Machine-learning estimates, not calculations

Calculations on the Ni_Hf-C_O associate in monoclinic hafnium oxide with estimated hybrid DFT (HSE06) (remark: shallow levels aren't counted) yield a charge-state transition level (−1/−2) under the CBM of 1.79 eV.